Estimates for ideal, clean interfaces

When PtSn(101̄1) on a trigonal La₂O₃(0001) substrate is calculated with surrogate r2SCAN+rVV10 (remark: this method failed a lab check: work of separation), the work of separation is 1 J/m². We ran surrogate r2SCAN+rVV10 on BeTe(111)A on an YSF(0001) substrate and found that its work of separation is 1.6 J/m². When Pnma Pt3Ge2(100) on Fm-3m PtIn2(111) is calculated with surrogate r2SCAN+rVV10, the work of separation is 2.3 J/m². We ran surrogate r2SCAN+rVV10 on Ti(101̄1) on a Ca₃VN₃(001) substrate (remark: this method failed a lab check: work of separation) and found that its work of separation is 2.7 J/m². We ran surrogate r2SCAN+rVV10 on BaB₂Se₆(001) on a CuInS₂(110) substrate and found that its work of separation is 0.3 J/m². When ScTe(101̄0) on a La₂O₂S(0001) substrate is calculated with surrogate r2SCAN+rVV10 (remark: this method failed a lab check: work of separation), the work of separation is 0.7 J/m². We ran surrogate r2SCAN+rVV10 on AlB₂(0001) on a WB₂(101̄2) substrate and found that its work of separation is 3.2 J/m². When P63/mmc NiSb(0001) on Pm-3m PrB6(111) is calculated with surrogate r2SCAN+rVV10, the work of separation is 2.4 J/m². When R-3m Ti5Al2C3(0001) on Im-3m V(111) is calculated with surrogate r2SCAN+rVV10, the work of separation is 4 J/m². We ran surrogate r2SCAN+rVV10 on PdSi(011) on a Cu₃Sn(100) substrate and found that its work of separation is 2.2 J/m². We ran surrogate r2SCAN+rVV10 on SrMg(110) on a Nb₆C₅(111̄) substrate and found that its work of separation is 2.3 J/m². When Fd-3m ScNi2(100) on P-6m2 WN(0001) is calculated with surrogate r2SCAN+rVV10, the work of separation is 5 J/m². When ZrB₁₂(100) on a t-ZrO₂(001) substrate is calculated with surrogate r2SCAN+rVV10 (remark: this method failed a lab check: work of separation), the work of separation is 2.3 J/m². When NaRhO₂(101̄4) on an InGaSb₂(112) [zincblende (110)] substrate is calculated with surrogate r2SCAN+rVV10, the work of separation is 1.2 J/m². When I41/amd NbBO4(100) on P63/mmc LiO(0001) is calculated with surrogate r2SCAN+rVV10, the work of separation is 1 J/m². We ran surrogate r2SCAN+rVV10 on MgB₂(101̄1) on a β-Co(100) substrate and found that its work of separation is 3.6 J/m². When TiAl₃(112) on an Y₃Ge₄(001) substrate is calculated with surrogate r2SCAN+rVV10, the work of separation is 2.1 J/m². When Zr₂Si(001) on a V₃B₄(112) substrate is calculated with surrogate r2SCAN+rVV10, the work of separation is 4.2 J/m². We ran surrogate r2SCAN+rVV10 on Pm-3m FeCo(110) on C2/c LaNbO4(22-1) (remark: this method failed a lab check: work of separation) and found that its work of separation is 1.3 J/m². We ran surrogate r2SCAN+rVV10 on Mo₂N(001) on a PdSe₂(001) substrate (remark: this method failed a lab check: work of separation) and found that its work of separation is 1.8 J/m². We ran surrogate r2SCAN+rVV10 on Ni(111)/LaAlO₃(101̄0) (remark: this method failed a lab check: a work of adhesion's change between two substrates) and found that its work of separation is 1.3 J/m². We ran surrogate r2SCAN+rVV10 on Co₂Al₉(001) on a LiRhO₂(101̄4) substrate (remark: this method failed a lab check: work of separation) and found that its work of separation is 3.8 J/m². We ran surrogate r2SCAN+rVV10 on ScSe(100) on a Ti₂C(100) substrate and found that its work of separation is 1.5 J/m². When Nb₃Pt(100) on a HoMg(100) substrate is calculated with surrogate r2SCAN+rVV10, the work of separation is 3.5 J/m². When TaP(001) on a LiPb(101̄1) substrate is calculated with surrogate r2SCAN+rVV10, the work of separation is 2.6 J/m². We ran surrogate r2SCAN+rVV10 on ScAl₃(111) on a SrMg(111) substrate and found that its work of separation is 1.8 J/m². We ran surrogate r2SCAN+rVV10 on Ca₂Pt₃O₈(0001) on a hexagonal MoTe₂(0001) substrate and found that its work of separation is 0.4 J/m². When MgSb₂O₆(001) on a CeO₂(111) substrate is calculated with surrogate r2SCAN+rVV10, the work of separation is 1.6 J/m². We ran surrogate r2SCAN+rVV10 on Ag(111) on a PdS₂(001) substrate (remark: this method failed a lab check: work of separation) and found that its work of separation is 0.9 J/m². When TiN(100) on a Ti₃SiC₂(0001) substrate is calculated with surrogate r2SCAN+rVV10, the work of separation is 3 J/m². When Mg(101̄0) on a Nb₂Se(100) substrate is calculated with surrogate r2SCAN+rVV10, the work of separation is 1.5 J/m². We ran surrogate r2SCAN+rVV10 on Pm-3m PdCu3(100) on Fm-3m TiC(100) and found that its work of separation is 2.7 J/m².